## Rb3Cr(OH)6 (R-3c)
ML-HSE06 hybrid DFT results
high-frequency dielectric constant: 2.52